crystal; symmetry; functional; Drude plasma frequency [eV]
PdGeAs4; #14; ML-DFT (r2SCAN); 2.75
Cs2RbSc6Pa3S12; #2; ML-DFT (r2SCAN); 1.46
ScCu6Al; Pm-3; ML-DFT (r2SCAN); 4.06
Sc5NiBe6; #71; ML-DFT (r2SCAN); 3.60
Nb4Fe7Si; #160; ML-DFT (r2SCAN); 2.31
W3Al5B; #63; ML-DFT (r2SCAN); 2.68
Pt3Rh2Se10; P-3m1; ML-r2SCAN+rVV10; 2.43
Ni4Al3Sn; #139; ML-DFT (r2SCAN); 6.14
Sc2TiMn; C2/m; ML-DFT (r2SCAN); 1.96
Ti4C2As; Cmcm; ML-DFT (r2SCAN); 2.66
Co4GePt3; #10; ML-DFT (r2SCAN); 5.04
YIrPdGe2; #119; ML-DFT (r2SCAN); 4.20
HfMnNi; Imma; ML-DFT (r2SCAN); 3.38
Li2Co; R-3m; ML-DFT (r2SCAN); 4.31
In3Ag2Te3Pd2Pt2; #1; ML-DFT (r2SCAN); 3.19
Mg4Zn2In5; #10; ML-DFT (r2SCAN); 7.06
Bi2Rh7Au7; #52; ML-DFT (r2SCAN); 3.18
Cr3Fe2Ni10Ge; #1; ML-DFT (r2SCAN); 2.05
Sc3MgTa3N8; #166; ML-DFT (r2SCAN); 4.16
Sr2CaRh4Te3; P-4m2; ML-DFT (r2SCAN); 2.53
Cu2ZrSc5; #139; ML-DFT (r2SCAN); 2.58
Sr2HfNiAg4Au4; #149; ML-DFT (r2SCAN); 3.48
Sr4La5C18; #123; ML-DFT (r2SCAN); 3.68
AgZn14Ga; #38; ML-DFT (r2SCAN); 7.50